Estimated by a model fitted to DFT

{"formula": "cubic Laves phase MgCu2(110) grown on cubic GeTe(100)", "xc": "estimated r²SCAN+rVV10", "remark": "this method failed a lab check: work of separation", "work of interfacial separation [J m-2]": 1.72}
{"formula": "orthorhombic PtSi(011) grown on hexagonal close-packed Lu(10-10)", "xc": "estimated r²SCAN+rVV10", "work of interfacial separation [J m-2]": 4.24}
{"formula": "P21/c HfO2(10-1) on P42/mnm GeO2(101)", "xc": "estimated r²SCAN+rVV10", "work of interfacial separation [J m-2]": 1.8}
{"formula": "Pm-3n V3Sn(110) on P4/mmm MnIr(110)", "xc": "estimated r²SCAN+rVV10", "work of interfacial separation [J m-2]": 4.99}
{"formula": "cubic RuAl(100) grown on hexagonal AlN(11-20)", "xc": "estimated r²SCAN+rVV10", "remark": "this method failed a lab check: work of separation", "work of interfacial separation [J m-2]": 2.99}
{"formula": "bcc Cr(110) grown on orthorhombic Y3TaO7(110)", "xc": "estimated r²SCAN+rVV10", "remark": "this method failed a lab check: work of separation", "work of interfacial separation [J m-2]": 2.04}
{"formula": "tetragonal TiAl(101) grown on tetragonal Sn(110)", "xc": "estimated r²SCAN+rVV10", "work of interfacial separation [J m-2]": 2.02}
{"formula": "tetragonal Mo5Si3(110) grown on rhombohedral PtTe(0001)", "xc": "estimated r²SCAN+rVV10", "work of interfacial separation [J m-2]": 1.85}